Estimates, from a fitted model

For each compound: ML-estimated Debye temperature [K]; ML-estimated linear expansion coefficient [ppm/K]; ML-estimated ΔH_f [eV/atom]; ML-estimated highest phonon frequency [cm⁻¹]
Be13Sb = 862 10 -0.01 822
CeAg4Zn2 = 195 18 -0.19 187
manganese germanium diarsenide (MnGeAs2) = 268 7.7 -0.18 270
Ta0.63W0.37Se2 = 202 10 -0.78 280
Ta12PrRu4 = 275 6.8 -0.21 249
YCo2Pd9 = 299 13 -0.29 226
Cd2SnGeP4 = 312 5.9 -0.18 377
TbFe4Ga = 361 12 -0.22 307
LaSr0.4Ba0.6NiO4 = 365 13 -2.69 652
KFe2P2 (I4/mmm) = 340 21 -0.56 429
Sr8Ga8.77Si37.23 (Pm-3n) = 409 10 -0.21 431
CuF0.75H0.25 = 244 20 -1.02 1275
Al16Pt7Ti6 = 372 12 -0.85 399
Sc3AlH12 = 672 15 -0.40 1675
Co0.8Sn0.2Se0.53Te0.47 = 222 14 -0.29 279
EuP6Zn6 = 335 11 -0.53 362
Ni7Hf3 = 335 11 -0.48 298
Se13Eu = 153 21 -0.27 276
Au0.92Si0.08Ge2 = 213 16 0.02 272
TaSe0.57Au1.43 = 195 11 -0.33 192
Cs3Sb2Au3 = 109 36 -0.46 185
Li3Zn2AsO6 = 468 12 -2.01 837
DySiS3 = 277 11 -1.60 565
CoRh3N = 358 10 0.02 480
Sr0.1Ca0.9Si2B2O8 = 714 9 -3.10 1223
B1.8Al0.2O3 = 703 13 -2.76 1545
TeInGa = 178 16 -0.32 211
P3PtN = 414 6.6 -0.39 804
BaIr2C2 (Fddd) = 269 8 -0.28 1157
SmSi4Pd9 = 280 13 -0.78 374
EuMg2As2 = 305 12 -1.11 263
BaI = 134 33 -1.75 83.4